1. TaSnO4 (R-3, #148): ML-DFT-HSE06 optical dielectric constant 4.6
2. CuPd(110)/K-terminated cubic perovskite-structured KMgF3(001): ML-r²SCAN+rVV10 (remark: this method failed a lab check) ideal work of separation (W_sep) 0.4 J/m2
3. lanthanum hafnium germanium oxynitride glass (La0.63Hf0.3Ge0.07O1.184N0.334): ML-r²SCAN+rVV10 (remark: a learned potential made the glass) gravimetric density 7.1 g/cm^3
4. amorphous Si53Ca38Y9 oxynitride with 47% N: ML-r²SCAN+rVV10 (remark: a learned potential made the glass) gravimetric density 3.1 g/cm^3
5. Sr5Ge3 deposited on GaN(10-10): ML-r²SCAN with HSE06 band edges (remark: this method failed a lab check) ΦBn 1.1 eV
6. ScAs(100) (Fm-3m)/TbTe(100) (Fm-3m) junction: ML-r²SCAN+rVV10 (remark: this method failed a lab check) separation work 1.1 J/m2
7. NiSi2(111)/SnSe monolayer junction: ML-r²SCAN+rVV10 unrelaxed work of adhesion 1.0 J/m2
8. ZrSc2 (21-30) surface (P63/mmc, #194): ML-DFT-PBEsol surface energy 1.5 J/m2